Estimated by a model fitted to DFT

Pm-3m SrTl(100) on Fm-3m Ir2P(110) / ML-predicted r2SCAN+rVV10 / work of separation 2.42 J/m²
film of ZrSiSe (001) [P4/nmm] on LuMg (110) [Pm-3m] / ML-predicted r2SCAN+rVV10 / work of separation 1.64 J/m²
P-3m1 SrMg2Sb2(0001) on P63/mmc SrIn2P2(0001) / ML-predicted r2SCAN+rVV10 / work of separation 1.02 J/m²
film of HfB2 (11-20) [P6/mmm] on ScS (100) [Fm-3m] / ML-predicted r2SCAN+rVV10 / work of separation 2.26 J/m²
film of Pd7Se4 (100) [P21212] on Ca2Ta2O7 (100) [Fd-3m] / ML-predicted r2SCAN+rVV10 (remark: this method failed a lab check: work of separation) / work of separation 0.82 J/m²
film of TbZn (100) [Pm-3m] on Pd3Te2 (010) [Cmcm] / ML-predicted r2SCAN+rVV10 / work of separation 3.32 J/m²
R-3m PtCoO2(0001) on R-3m CdCl2(0001) / ML-predicted r2SCAN+rVV10 (remark: this method failed a lab check: work of separation) / work of separation 1.38 J/m²
film of CuMnAs (001) [P4/nmm] on Nb3Au (100) [Pm-3n] / ML-predicted r2SCAN+rVV10 / work of separation 3.75 J/m²
film of B6As (01-12) [R-3m] on ZnS (110) [F-43m] / ML-predicted r2SCAN+rVV10 / work of separation 1.67 J/m²
film of ScTe (10-10) [P63/mmc] on Ca (111) [Fm-3m] / ML-predicted r2SCAN+rVV10 / work of separation 0.92 J/m²
Fd-3m YNi2(110) on P63/mmc Zn(0001) / ML-predicted r2SCAN+rVV10 / work of separation 2.78 J/m²
P63/mmc Sm(0001) on R-3m RbTbSe2(11-20) / ML-predicted r2SCAN+rVV10 (remark: this method failed a lab check: work of separation) / work of separation 1.41 J/m²
film of AuZn (111) [Pm-3m] on Zr5Te4 (100) [I4/m] / ML-predicted r2SCAN+rVV10 / work of separation 1.13 J/m²
film of Mo2N (001) [I41/amd] on TaS2 (0001) [P63/mmc] / ML-predicted r2SCAN+rVV10 / work of separation 2.1 J/m²
P3221 SiO2(10-11) on Pn-3m Ag2O(100) / ML-predicted r2SCAN+rVV10 / work of separation 1.91 J/m²
W (110)/LiCl (001) interface / ML-predicted r2SCAN+rVV10 (remark: this method failed a lab check: a work of adhesion's change between two substrates) / work of separation 0.36 J/m²
film of AlInP2 (001) [P-4m2] [zincblende (100)] on SrHfO3 (010) [Pnma] / ML-predicted r2SCAN+rVV10 / work of separation 1.33 J/m²
film of AlTi4N3 (0001) [P63/mmc] on NdCd (111) [Pm-3m] / ML-predicted r2SCAN+rVV10 / work of separation 2.83 J/m²
film of Fe (100) [Im-3m] on IrO2 (101) [P42/mnm] / ML-predicted r2SCAN+rVV10 / work of separation 3.96 J/m²
Ba(110) on N-ended TaN(0001) (tungsten carbide structure) / ML-predicted r2SCAN+rVV10 (remark: this method has passed no lab check, and failed one on pairs that react) / work of separation 3.59 J/m²
film of TaIr3 (100) [Pm-3m] on Mo3B2 (100) [P4/mbm] / ML-predicted r2SCAN+rVV10 / work of separation 5.73 J/m²
film of TaAs2 (10-1) [C2/m] on Na3As (10-10) [P63/mmc] / ML-predicted r2SCAN+rVV10 (remark: this method failed a lab check: work of separation) / work of separation 0.76 J/m²
film of CrO2 (110) [P42/mnm] on CdZnTe2 (100) [P-4m2] [zincblende (110)] / ML-predicted r2SCAN+rVV10 (remark: this method failed a lab check: work of separation) / work of separation 1 J/m²
film of TiB2 (0001) [P6/mmm] on GdAlO3 (001) [Pnma] / ML-predicted r2SCAN+rVV10 (remark: this method failed a lab check: work of separation) / work of separation 2.65 J/m²